Estimates, from a fitted model

In ordered Mg0.5Zn0.5 the ML-estimated elastic constant C12 is 51 gigapascals at room temperature.